Estimates for ideal, clean interfaces

ML-r²SCAN+rVV10 gives P63/mmc Tl(0001) on top of P63/mmc Os(10-11) a work of separation of 2.56 J/m².
ML-r²SCAN+rVV10 predicts that R-3c Al2O3(0001) on top of F-43m CuBr(100) has a work of separation of 0.62 J/m².
ML-r²SCAN+rVV10 gives P-3m1 ZrS2(0001) on top of Fm-3m Cs2PtCl6(111) a work of separation of 0.22 J/m².
ML-r²SCAN+rVV10 gives Fm-3m Rb2S(110) on Pnma CaTiO3(010) a work of separation of 0.62 J/m².
ML-r²SCAN+rVV10 predicts that Pm-3m FeNi3(111) on top of Pm-3m SmRh(111) has a work of separation of 3.4 J/m².
ML-r²SCAN+rVV10 predicts that P4/mmm TiAlN2(110) [rock salt (100)] on P4/mmm TiAl(001) has a work of separation of 2.97 J/m².
ML-r²SCAN+rVV10 predicts that P63/mmc Mo2GaC(0001) on top of P42/mnm TiO2(101) (remark: this method failed a lab check: work of separation) has a work of separation of 2.74 J/m².
ML-r²SCAN+rVV10 gives Cmcm YSi(010) on top of P6/mmm YbSi2(10-11) a work of separation of 1.8 J/m².
ML-r²SCAN+rVV10 gives I4/mmm TiGa3(112) on top of R-3m CaCN2(01-12) (remark: this method failed a lab check: work of separation) a work of separation of 0.83 J/m².
ML-r²SCAN+rVV10 gives Pm-3m YPt3(100) on top of Pm-3m ZrRh3(100) a work of separation of 5.75 J/m².
ML-r²SCAN+rVV10 gives P63/mmc Ti2InN(0001) on top of P63/mcm Y5Ge3(0001) a work of separation of 3.03 J/m².
ML-r²SCAN+rVV10 predicts that the Pb(001)/Ti2N(101) interface (remark: this method has passed no lab check, and failed one on pairs that react) has a work of separation of 1.83 J/m².
ML-r²SCAN+rVV10 predicts that Fm-3m Cu(110) on Pbcn W2C(101) has a work of separation of 4.19 J/m².
ML-r²SCAN+rVV10 predicts that Pm-3m VTc(111) on top of P-6m2 NbN(10-11) has a work of separation of 4.77 J/m².
ML-r²SCAN+rVV10 gives Pnma TlAgTe(100) on top of Cmcm BaCu4S3(010) a work of separation of 0.56 J/m².
ML-r²SCAN+rVV10 predicts that I-42d CdSnAs2(100) on top of Cmcm SnSe(010) has a work of separation of 0.27 J/m².
ML-r²SCAN+rVV10 gives Pm-3m HfRu(100) on top of Pnma NiSi(011) a work of separation of 4.6 J/m².
ML-r²SCAN+rVV10 predicts that the Pb(111)/KTaO3(110) interface (remark: this method failed a lab check: a work of adhesion's change between two substrates) has a work of separation of 0.44 J/m².
ML-r²SCAN+rVV10 predicts that Im-3m Ta(110) on top of R-3c Cr2O3(0001) (remark: this method failed a lab check: work of separation) has a work of separation of 2.82 J/m².
ML-r²SCAN+rVV10 predicts that P63/mmc ZrNi3(10-10) on top of Pnma BaI2(100) (remark: this method failed a lab check: work of separation) has a work of separation of 0.88 J/m².
ML-r²SCAN+rVV10 predicts that the Ir(111)/Sr-terminated SrSnO3(010) interface (remark: this method failed a lab check: a work of adhesion's change between two substrates) has a work of separation of 0.98 J/m².
ML-r²SCAN+rVV10 gives Pnma LaGaO3(001) on top of Pnma MoO3(100) a work of separation of 0.56 J/m².
ML-r²SCAN+rVV10 gives Pm-3n Nb3Sn(110) on I4/mmm TiAl3(112) a work of separation of 4.01 J/m².
ML-r²SCAN+rVV10 predicts that P3121 IrGe4(10-10) on top of P-3m1 Nd2O2Se(01-11) (remark: this method failed a lab check: work of separation) has a work of separation of 0.97 J/m².
ML-r²SCAN+rVV10 gives I41md TaP(001) on top of P-3m1 TiTe2(0001) a work of separation of 2.31 J/m².
ML-r²SCAN+rVV10 predicts that I4/mcm Mo5Si3(110) on top of Cmcm ScSi(001) has a work of separation of 2.97 J/m².
ML-r²SCAN+rVV10 predicts that Fm-3m TiC(100) on top of R-3m Ge4As2Te7(0001) (remark: this method failed a lab check: work of separation) has a work of separation of 0.53 J/m².
ML-r²SCAN+rVV10 gives Pmn21 Ag3PS4(100) on top of Pmn21 AgCd2GaS4(100) a work of separation of 0.64 J/m².
ML-r²SCAN+rVV10 predicts that P6/mmm BaAg5(10-10) on top of Pbcn Mo2C(101) has a work of separation of 2.52 J/m².
ML-r²SCAN+rVV10 gives Al(001) on CeO2(110) (fluorite structure) (remark: this method failed a lab check: a work of adhesion's change between two substrates) a work of separation of 1.69 J/m².
ML-r²SCAN+rVV10 predicts that Pm-3m HoTl(110) on top of R-3m KNdS2(10-14) (remark: this method failed a lab check: work of separation) has a work of separation of 0.88 J/m².
ML-r²SCAN+rVV10 predicts that Fd-3m LuIr2(100) on top of Pm-3m ErMg(100) has a work of separation of 4.21 J/m².